Surrogate-model predictions

Formula	Method	Remark	Work of separation W_sep [J/m^2]
Co2MnGa(110) on InSb(110)	estimated r²SCAN+rVV10	this method failed a lab check: work of separation	1.77
P-6m2 WC(10-10) on I4/mcm Ni2B(110)	estimated r²SCAN+rVV10	-	5.13
Pnma Ru2Si(001) on P63/mmc WB2(0001)	estimated r²SCAN+rVV10	-	5.22
CuGaS2(110) on TmNiSb(110)	estimated r²SCAN+rVV10	-	1.44
Sc2C(01-11) on YOF(0001)	estimated r²SCAN+rVV10	this method failed a lab check: work of separation	0.99
Cu(110) on NiAl(110)	estimated r²SCAN+rVV10	-	3.12
TbZn(110) on Hf5Te4(110)	estimated r²SCAN+rVV10	-	1.59
MoP(10-10) on ZrW2(110)	estimated r²SCAN+rVV10	-	4.24
Au(111) on IrSi(011)	estimated r²SCAN+rVV10	-	2.49
LaN(100) on AlInAs2(001) [zincblende (100)]	estimated r²SCAN+rVV10	-	1
P4/mcc TaTe4(110) on Fm-3m KF(100)	estimated r²SCAN+rVV10	this method failed a lab check: work of separation	0.16
CuAu(101)/V-ended V3Si(111) (A15 structure) interface	estimated r²SCAN+rVV10	this method has passed no lab check, and failed one on pairs that react	3.49
Li2Te(110) on HgCdO2(010)	estimated r²SCAN+rVV10	-	1.06
MnPt(101) on Na4OI2(001)	estimated r²SCAN+rVV10	this method failed a lab check: work of separation	0.5
CuGaO2(01-12) on Cu2CdGeTe4(001)	estimated r²SCAN+rVV10	-	0.66
I41/amd MoB(001) on P-3m1 CaCd2Sb2(10-11)	estimated r²SCAN+rVV10	this method failed a lab check: work of separation	1.31
Ni(111) on Al-ended Ti3AlC2(0001) (312 MAX structure)	estimated r²SCAN+rVV10	this method has passed no lab check, and failed one on pairs that react	4.38
Sr(111)/Mo-ended SrMoO3(001) (cubic perovskite structure) interface	estimated r²SCAN+rVV10	this method has passed no lab check, and failed one on pairs that react	1.84
SrTiO3(100) on YNiBi(110)	estimated r²SCAN+rVV10	-	1.53
Nb3Au(111) on TaTe2(20-1)	estimated r²SCAN+rVV10	-	2.27
CoPt(101) on MoGe2(001)	estimated r²SCAN+rVV10	-	3.42
CoSn2(110) on Ho(10-10)	estimated r²SCAN+rVV10	-	3.05
Fm-3m Ir(110) on I4/mmm NbGa3(001)	estimated r²SCAN+rVV10	-	4.86
PaIr3(110) on Pd(111)	estimated r²SCAN+rVV10	-	4.19
WS2(0001) on AgInSe2(103)	estimated r²SCAN+rVV10	-	0.24
Nb3B2(100) on Mg2Ge(111)	estimated r²SCAN+rVV10	this method failed a lab check: work of separation	2.24
PaIr3(100) on TiN(100)	estimated r²SCAN+rVV10	-	2.81
La(001) on W5Si3(101) (W5Si3 structure)	estimated r²SCAN+rVV10	this method has passed no lab check, and failed one on pairs that react	3.29
Y5Ge3(10-10) on ZnSb(010)	estimated r²SCAN+rVV10	this method failed a lab check: work of separation	2.23
BaSe(100) on MgTe(10-10)	estimated r²SCAN+rVV10	-	0.5
I4/mcm Co2B(110) on Pnma PtSi(011)	estimated r²SCAN+rVV10	-	4.28
FeBO3(10-11) on BaNiO3(11-20)	estimated r²SCAN+rVV10	-	1.22